According to ML-DFT (r2SCAN), Ca3MoN4 [No. 15] has a high-frequency relative permittivity of 5.20. According to ML-DFT (r2SCAN), Cd6Te5S [Cm] has an ion-clamped dielectric constant (r²SCAN) of 7.27. At the ML-HSEsol level, Al2O5Ta [No. 14] shows a high-frequency relative permittivity of 4.30. At the ML-r2SCAN+U and PBEsol+U level, Sr2AlMoO6 [I4/mmm] shows a high-frequency relative permittivity of 5.12. At the ML-r2SCAN+U and HSE06 level, V3O7 [Pmmn] shows a high-frequency relative permittivity of 4.70. According to ML-r2SCAN and r2SCAN+rVV10, Cu3KS2 [No. 166] has a high-frequency relative permittivity of 5.54. According to ML-r2SCAN and r2SCAN+rVV10, InIrS3 [No. 160] has a high-frequency relative permittivity of 9.9. According to ML-r2SCANh, Ba2O4 [No. 12] has a high-frequency relative permittivity of 3.17. According to ML-DFT (r2SCAN), Mg6MnSe8 [Fm-3m] has an ion-clamped dielectric constant (r²SCAN) of 7.70. According to ML-hybrid DFT (HSE06), LaBiO4 [I41/a] has a high-frequency relative permittivity of 4.58. According to ML-DFT (r2SCAN), BaCdO3 [No. 185] has an ion-clamped dielectric constant (r²SCAN) of 4.10. At the ML-hybrid DFT (HSE06) level, Br4CsLa [No. 62] shows a high-frequency relative permittivity of 3.24. At the ML-DFT (r2SCAN) level, LuPO4·2H2O [No. 15] shows an ion-clamped dielectric constant (r²SCAN) of 2.73. At the ML-HSE06, on the structure from r2SCAN+U level, MnO6SrW [No. 216] shows a high-frequency relative permittivity of 5.51. According to ML-DFT (r2SCAN), BaPdSe [No. 198] has an ion-clamped dielectric constant (r²SCAN) of 10.2. According to ML-DFT (r2SCAN), As4SeTe5 [No. 8] has an ion-clamped dielectric constant (r²SCAN) of 30.5. According to ML-DFT (r2SCAN), Bi2CaO4 [No. 4] has a high-frequency relative permittivity of 4.47. At the ML-r2SCAN and r2SCAN+rVV10 level, KSb [No. 187] shows a high-frequency relative permittivity of 7.39. According to ML-r2SCAN and HSE06, CsO8P2Rb2Yb [No. 164] has a high-frequency relative permittivity of 2.60. At the ML-hybrid DFT (HSE06) level, Li3Mn2O6Sb [No. 67] shows a high-frequency relative permittivity of 3.58. At the ML-DFT (r2SCAN) level, BaMgO6TaY [No. 7] shows a high-frequency relative permittivity of 4.13. At the ML-hybrid DFT (HSE06) level, CaCeNb6O24Sc4 [No. 2] shows a high-frequency relative permittivity of 4.58. At the ML-hybrid DFT (HSE06) level, Cu2Ni3Rb2S8Zn3 [No. 14] shows a high-frequency relative permittivity of 5.79. At the ML-DFT (r2SCAN) level, Ag3AsSe3 [R3c] shows an ion-clamped dielectric constant (r²SCAN) of 9.0.